{"formula": "2L-AgLaP₂Se₆", "xc": "ML-r²SCAN+rVV10", "remark": "this method failed a lab check", "work of separation [J m-2]": 0.26}